{"compound": "ZnMg3Te4", "space_group": "No. 215", "method": "ML-r2SCAN", "predicted smallest same-k valence-to-conduction gap with SOC [eV]": 2.2}